| formula | symmetry | functional | result |
|---|---|---|---|
| CaCuGe(10-13) surface | P63/mmc | ML-DFT (PBEsol) | vacuum work function 3.37 eV |
| Ca2Si2Sb3P | C2 | ML-r2SCANh | high-frequency dielectric constant 10.2 |